Approximate values from a learned model for possibly hypothetical materials (not calculations).

ML-r²SCAN predicts that Sr3WTe5 [I4/mcm] has an imaginary dielectric function ε2(633 nm) of 4.